Within ML-HSE06 + SOC, the interface of InP0.5625Sb0.4375 with Al0.5625Ga0.4375As0.125P0.875 grown on GaP0.3125Sb0.6875(001) (remark: this method failed a lab check) is found to have a CBO (Al0.5625Ga0.4375As0.125P0.875 − InP0.5625Sb0.4375) of 0.05 eV.
Within ML-HSE06 + SOC, the interface of Zn0.3125Cd0.6875Se with In0.75Ga0.25As grown on InAs(110) (remark: this method failed a lab check) is found to have a CBO (In0.75Ga0.25As − Zn0.3125Cd0.6875Se) of -0.40 eV.
Within ML-HSE06 + SOC, the interface of In0.625Ga0.375As0.4375P0.5625 with Al0.625Ga0.375Sb grown on InP(110) (remark: this method failed a lab check) is found to have a CBO (Al0.625Ga0.375Sb − In0.625Ga0.375As0.4375P0.5625) of 0.62 eV.
Within ML-HSE06 + SOC, the interface of In0.625Ga0.375As with In0.5625Al0.4375As0.75P0.25 grown on GaAs0.875Sb0.125(001) (remark: this method failed a lab check) is found to have a CBO (In0.5625Al0.4375As0.75P0.25 − In0.625Ga0.375As) of 0.62 eV.
In0.5625Al0.4375As/GaAs on InP(001) was studied in ML-HSE06 + SOC (remark: this method failed a lab check), where its CBO (GaAs − In0.5625Al0.4375As) equals -0.21 eV.
In0.375Al0.625As/AlAs0.5Sb0.5 on GaSb(001) was studied in ML-HSE06 + SOC (remark: this method failed a lab check), where its CBO (AlAs0.5Sb0.5 − In0.375Al0.625As) equals 0.30 eV.
Within ML-HSE06 + SOC, In0.4375Ga0.5625As/ZnS0.25Se0.75 on InP(001) (remark: this method failed a lab check) is found to have a CBO (ZnS0.25Se0.75 − In0.4375Ga0.5625As) of 0.57 eV.
the interface of CdS0.8125Se0.1875 with Hg0.25Zn0.1875Mg0.5625Se grown on InP(001) was studied in ML-HSE06 + SOC (remark: this method failed a lab check), where its CBO (Hg0.25Zn0.1875Mg0.5625Se − CdS0.8125Se0.1875) equals 0.31 eV.
Within ML-HSE06 + SOC, the interface of GaAs with In0.75Al0.25As0.9375P0.0625 grown on GaAs(001) (remark: this method failed a lab check) is found to have a CBO (In0.75Al0.25As0.9375P0.0625 − GaAs) of -0.21 eV.
Within ML-HSE06 + SOC, Al0.375Ga0.625As/Al0.125Ga0.875As on Al0.75Ga0.25As(001) (remark: this method failed a lab check) is found to have a CBO (Al0.125Ga0.875As − Al0.375Ga0.625As) of -0.23 eV.
Within ML-HSE06 + SOC, the interface of In0.3125Ga0.6875As with GaAs0.625Sb0.375 grown on AlAs0.6875Sb0.3125(110) (remark: this method failed a lab check) is found to have a CBO (GaAs0.625Sb0.375 − In0.3125Ga0.6875As) of 0.36 eV.
Within ML-HSE06 + SOC, the interface of In0.25Al0.3125Ga0.4375As with In0.625Al0.375As0.75P0.25 grown on In0.5Al0.5P(001) (remark: this method failed a lab check) is found to have a CBO (In0.625Al0.375As0.75P0.25 − In0.25Al0.3125Ga0.4375As) of -0.04 eV.
ZnSe0.9375Te0.0625/In0.625Al0.375As on GaP(001) was studied in ML-HSE06 + SOC (remark: this method failed a lab check), where its CBO (In0.625Al0.375As − ZnSe0.9375Te0.0625) equals -0.36 eV.
Within ML-HSE06 + SOC, Zn0.1875Cd0.8125Se/Hg0.3125Cd0.5625Mg0.125S on Zn0.5Cd0.5Te(001) (remark: this method failed a lab check) is found to have a CBO (Hg0.3125Cd0.5625Mg0.125S − Zn0.1875Cd0.8125Se) of -0.20 eV.
the interface of In0.25Ga0.75P with In0.625Ga0.375P grown on InP(001) was studied in ML-HSE06 + SOC (remark: this method failed a lab check), where its CBO (In0.625Ga0.375P − In0.25Ga0.75P) equals -0.10 eV.
the interface of In0.375Al0.625As with GaAs0.1875Sb0.8125 grown on InP(001) was studied in ML-HSE06 + SOC (remark: this method failed a lab check), where its CBO (GaAs0.1875Sb0.8125 − In0.375Al0.625As) equals 0.04 eV.
the interface of Zn0.5625Cd0.4375Se with Si grown on Si0.875Ge0.125(001) was studied in ML-HSE06 + SOC (remark: this method failed a lab check), where its CBO (Si − Zn0.5625Cd0.4375Se) equals -0.04 eV.
the interface of In0.1875Al0.8125Sb with Al0.25Ga0.75As0.5Sb0.5 grown on InAs(001) was studied in ML-HSE06 + SOC (remark: this method failed a lab check), where its CBO (Al0.25Ga0.75As0.5Sb0.5 − In0.1875Al0.8125Sb) equals -0.61 eV.
In0.0625Ga0.9375As/In0.6875Ga0.3125P on GaAs(001) was studied in ML-HSE06 + SOC (remark: this method failed a lab check), where its CBO (In0.6875Ga0.3125P − In0.0625Ga0.9375As) equals 0.07 eV.
Within ML-HSE06 + SOC, the interface of In0.5625Ga0.4375As with In0.625Ga0.375P grown on In0.375Al0.625As(001) (remark: this method failed a lab check) is found to have a CBO (In0.625Ga0.375P − In0.5625Ga0.4375As) of 0.45 eV.
the interface of Si0.90625Ge0.09375 with Si0.125Ge0.875 grown on Si0.375Ge0.625(001) was studied in ML-HSE06 + SOC (remark: this method failed a lab check), where its CBO (Si0.125Ge0.875 − Si0.90625Ge0.09375) equals 0.64 eV.
Al0.5625Ga0.4375P/In0.375Al0.625As0.625P0.375 on GaP(001) was studied in ML-HSE06 + SOC (remark: this method failed a lab check), where its CBO (In0.375Al0.625As0.625P0.375 − Al0.5625Ga0.4375P) equals -0.15 eV.
the interface of In0.375Ga0.625As0.0625Sb0.9375 with In0.6875Al0.3125As grown on AlAs0.6875Sb0.3125(001) was studied in ML-HSE06 + SOC (remark: this method failed a lab check), where its CBO (In0.6875Al0.3125As − In0.375Ga0.625As0.0625Sb0.9375) equals -0.31 eV.
GaAs0.8125P0.1875/Al0.8125Ga0.1875As0.875P0.125 on GaAs(001) was studied in ML-HSE06 + SOC (remark: this method failed a lab check), where its CBO (Al0.8125Ga0.1875As0.875P0.125 − GaAs0.8125P0.1875) equals 0.03 eV.
Within ML-HSE06 + SOC, the interface of AlAs0.375P0.625 with GaAs0.8125P0.1875 grown on GaAs(001) (remark: this method failed a lab check) is found to have a CBO (GaAs0.8125P0.1875 − AlAs0.375P0.625) of 0.30 eV.
Within ML-HSE06 + SOC, the interface of MgSe with GaAs grown on GaSb(001) (remark: this method failed a lab check) is found to have a CBO (GaAs − MgSe) of -1.01 eV.
Within ML-HSE06 + SOC, the interface of CdS with In0.0625Ga0.9375As grown on GaAs(001) (remark: this method failed a lab check) is found to have a CBO (In0.0625Ga0.9375As − CdS) of 0.49 eV.
Within ML-HSE06 + SOC, the interface of GaP0.5Sb0.5 with In0.8125Al0.1875As grown on InAs(001) (remark: this method failed a lab check) is found to have a CBO (In0.8125Al0.1875As − GaP0.5Sb0.5) of -0.43 eV.
Within ML-HSE06 + SOC, the interface of Si0.0625Ge0.9375 with Si0.21875Ge0.78125 grown on Si0.75Ge0.25(110) (remark: this method failed a lab check) is found to have a CBO (Si0.21875Ge0.78125 − Si0.0625Ge0.9375) of -0.04 eV.
Within ML-HSE06 + SOC, In0.5625Al0.0625Ga0.375As/AlAs on AlAs0.6875Sb0.3125(001) (remark: this method failed a lab check) is found to have a CBO (AlAs − In0.5625Al0.0625Ga0.375As) of 0.56 eV.
MgSe0.9375Te0.0625/In0.875Ga0.125P on InP(001) was studied in ML-HSE06 + SOC (remark: this method failed a lab check), where its CBO (In0.875Ga0.125P − MgSe0.9375Te0.0625) equals -0.76 eV.
the interface of Zn0.75Mg0.25Se with InAs grown on InP(001) was studied in ML-HSE06 + SOC (remark: this method failed a lab check), where its CBO (InAs − Zn0.75Mg0.25Se) equals -0.86 eV.